## C4 Co8 Rh3 Ru1 Sc4 (P4/mmm, No. 123)
ML-r²SCAN results
density of states at the Fermi level: 0.34 per eV per atom